Surrogate-model predictions

A complex of an Al_Hf substitution and an O_i interstitial in monoclinic HfO2 (P21/c) was studied in ML-HSE06, where its binding energy (positive if they attract) (Fermi level at the host's own trapped hole's level) equals 0.87 eV.